* cubic HfB$_{12}$(100) on top of hexagonal ZnO(10$\bar{1}$0): ML-r²SCAN+rVV10 (remark: this method failed a lab check) ideal work of separation 2.43 J/m2
* Ti$_{2}$TaSe$_{6}$S$_{3}$ (P2$_{1}$/m, no. 11): ML-r²SCAN+rVV10 (remark: without LO-TO splitting) top zone-centre optical mode 411 cm^-1
* La$_{3}$In on a Si(001) substrate, with P segregation: ML-r²SCAN with HSE06 band edges (remark: this method failed a lab check) electron barrier height 0.16 eV
* non-crystalline Mg$_{23.5}$Si$_{13.8}$Y$_{4.6}$O$_{58.1}$: ML-HSE06 (remark: a learned potential made the glass) predicted electronic gap counting tail states 5.27 eV
* TiCo (P213), neutral Ti vacancy, Ti-rich: ML-r²SCAN formation energy E$_{f}$ 2.80 eV
* tetragonal Nb$_{5}$Se$_{4}$(100)/trigonal Pr$_{2}$O$_{2}$S(0001): ML-r²SCAN+rVV10 with HSE06 band edges (remark: this method failed a lab check; 4f levels left out) electron barrier height 1.23 eV
* TiSc$_{2}$SrS$_{6}$ (P2$_{1}$2$_{1}$2$_{1}$, no. 19), temperature: 300: ML-r²SCAN directionally averaged lattice thermal conductivity κ$_{l}$ at 300 K for a monoisotopic composition (Peierls–Boltzmann equation, r2SCAN) 1.39 W/mK
* Tl$_{2}$Co$_{8}$La$_{3}$ (P$\bar{3}$m1, no. 164): ML-r²SCAN ΔE$_{f}$ -0.02 eV atom⁻¹
* Fe$_{3}$Pt on a ZnO(10$\bar{1}$0) substrate: ML-r²SCAN interfacial energy σ 2.23 J/m2
* GaP/In0.5625Al0.4375P on InAs(001): ML-HSE06 + spin-orbit coupling (remark: this method failed a lab check) valence-band offset (first layer minus the second layer) 0.48 eV
* Ca2Au4Ge3 (Cmce): ML-r²SCAN predicted band gap E$_{g}$ 0.00 eV
* Na3GeTe3 (P21/c), at 300 K: ML-r²SCAN lattice thermal conductivity κ$_{l}$ in the absence of isotopic disorder 0.35 W/mK
* cubic BAs(111)B covered by cubic PbTe(111): ML-r²SCAN+rVV10 with HSE06 band edges valence-band offset (film minus the substrate) -0.46 eV
* ordered SnSe$_{1.5}$S$_{0.5}$ (P$\bar{6}$m2, no. 187): ML-r²SCAN+rVV10 ΔE$_{f}$ -0.43 eV atom⁻¹
* IrAlSe$_{3}$ (R3m, no. 160), selenium on the aluminum site: ML-r²SCAN+rVV10 with HSE06 band edges (remark: further charges may be stable) trap level E$_{t}$ − E$_{v}$ (0/-1) 0.77 eV
* In$_{0.8125}$Ga$_{0.1875}$As$_{0.1875}$P$_{0.8125}$–InGaAs (In fraction 0.375) heterointerface grown on InP(001): ML-HSE06 + spin-orbit coupling (remark: this method failed a lab check) valence-band offset (first layer minus the second layer) -0.35 eV
* RuSiO5 (C2/m): ML-r²SCAN+U ΔE$_{f}$ -1.68 eV atom⁻¹
* LuVBa$_{2}$O$_{6}$(210) surface (Fm$\bar{3}$m, no. 225): ML-r²SCAN surface energy σ 1.07 J/m2
* AgVO3·H2O (Pnma), N on O's site, in the growth that favours it most: ML-r²SCAN+rVV10 with HSE06 band edges (remark: further charges may be stable) formation energy ΔE$_{f}$ with the Fermi level at the center of the bandgap 3.55 eV
* PdSr$_{2}$H$_{4}$ (Pnma, no. 62), at a temperature of 300 K: ML-r²SCAN lattice thermal conductivity κ$_{l}$ in the absence of isotopic disorder 2.51 W/mK
* CdNa$_{6}$Cl$_{8}$(011) surface (Pm, no. 6): ML-r²SCAN+rVV10 surface energy σ 0.34 J/m2
* crystalline Ru–SiO$_{2}$ interface: ML-r²SCAN (remark: a learned potential made the glass; this method failed a lab check) gate electrode EWF 4.59 eV
* Nb$_{4}$NiBa$_{2}$(001) surface (P1, no. 1): ML-r²SCAN+rVV10 surface energy σ 0.34 J/m2
* ZnAl$_{7}$Nb$_{4}$Sc$_{14}$C$_{10}$ (Pm, no. 6): ML-r²SCAN electrical resistivity at 300 K 62 micro-ohm cm
* Nb$_{6}$Al$_{2}$O$_{11}$ (P$\bar{3}$m1, no. 164): ML-r²SCAN, quasi-harmonic to first order mean linear thermal expansion coefficient at 300 K from r2SCAN 4.3 ppm/°C
* AlIn$_{2}$AuPd$_{2}$Ti$_{3}$Li$_{2}$ (I$\bar{4}$m2, no. 119): ML-r²SCAN incompressibility 122 GPa
* PbSc (P4/mmm, no. 123): ML-r²SCAN ΔE$_{f}$ -0.48 eV atom⁻¹
* CuS (P4mm, no. 99): ML-r²SCAN predicted band gap E$_{g}$ 0.00 eV
* cubic TbNiSb(110) on top of tetragonal SnO$_{2}$(100): ML-r²SCAN+rVV10 (remark: this method failed a lab check) ideal work of separation 2.07 J/m2
* Cu3Au(111) on MgO(110) (rock salt structure): ML-r²SCAN+rVV10 (remark: this method failed a lab check) ideal work of separation 1.67 J/m2
* Ru$_{2}$LaGe$_{2}$(101) surface (I4/mmm, no. 139): ML-r²SCAN vacuum work function 4.48 eV
* Sc$_{2}$LiTe$_{4}$ (P2/m, no. 10): ML-r²SCAN+rVV10 incompressibility 32.4 GPa